Estimates for ideal, clean interfaces

When rhombohedral AlF3(10-14) on top of monoclinic SrGa4O7(001) is calculated with ML-predicted r2SCAN+rVV10, the work of separation is 1.62 J/m².
When cubic SrTl(111) on top of TiSi2(010) [Fddd] is calculated with ML-predicted r2SCAN+rVV10, the work of separation is 1.61 J/m².
We ran ML-predicted r2SCAN+rVV10 on orthorhombic BiF3(010) on top of tetragonal ZrO2(001) and found that its work of separation is 1.4 J/m².
When a film of Ni(001) on ThO2(111) is calculated with ML-predicted r2SCAN+rVV10 (remark: this method failed a lab check: a work of adhesion's change between two substrates), the work of separation is 1.56 J/m².